Estimates, from a fitted model

# ML-estimated highest zone-center phonon frequency [cm⁻¹]; ML-estimated average volume per atom [Å³]; ML-estimated thermal conductivity [W/(m K)]
H₃K₅MoO₁₅W₃: 1700, 15.3, 1.35
Cl₂F₄N₂O₆Sn: 1700, 16.2, 1.08
Cl₆S₄W: 600, 27, 1.38
As₂La₄S₃: 280, 27, 1.62
S₃Y₄ (space group R3̄m): 300, 23, 13.6
PdTa₂: 230, 16.8, 24.1
Ag₂O₃Ru: 630, 13.0, 2.90
TeBi4I10: 150, 42, 0.429
Ba₂MnS₆W: 460, 24, 1.02
GeH₆N₂O₁₀PbRe₂: 2400, 12.4, 1.54
O₃Rb₂Ti: 800, 18.7, 1.51
Br₆K₂NaY: 220, 34, 0.72
Cl₂Co₂Ni₃O₅: 680, 12.5, 7.7
SrSiP2O8: 1200, 11.7, 3.30
I₆K₄Mg: 200, 40, 0.57
KPdC2: 2100, 22, 5.9
Zn0.97Ga0.03O: 570, 12.0, 23.6
Ca₂N₄VZr (space group P2/m): 760, 13.1, 4.83
FeO₁₂Rb₂Si₄Y: 1100, 14.8, 2.32
NaCrSi₁.₂₂Ge₀.₇₈O₆: 1000, 10.6, 4.09
ClCsO₂S: 1000, 26, 0.99
Mg1.8Co0.2SnS4: 390, 21, 1.52
Sr0.6Eu0.4Hg3: 140, 26, 12.7
Cu₂EuN₈: 1800, 14.2, 3.19